Compound  Symmetry  Functional  Shear modulus of elasticity [GPa]
ZnBeAlSi2N5  C2/c  ML-r2SCAN  134
CuLaSb  R3m, rhombohedral  ML-r2SCAN  41.4